Predictions of a model fitted to DFT for known or invented materials.

Within ML-r2SCAN+rVV10, melt-quenched amorphous Ge–P–Se (18 at.% Ge, 31 at.% P and 51 at.% Se) (remark: a learned potential made the glass) is found to have an energy of formation of -0.06 eV per atom.

Within ML-r2SCAN+rVV10 with HSE06 band edges, the orthorhombic SrV2O6(001)/monoclinic Zn2V2O7(110) heterointerface is found to have a valence band offset Ev(film) − Ev(substrate) of -0.31 eV.

spinel Lu2CdSe4 was studied in ML-r2SCAN meta-GGA, where its directionally averaged lattice thermal conductivity κl at 300 K for a monoisotopic composition (Peierls–Boltzmann equation, r2SCAN) equals 4.0 W/(m K).

Within ML-HSE06, on the structure from r2SCANh, disodium ditungstate [Imma] is found to have a HSE06 electronic dielectric constant of 4.07.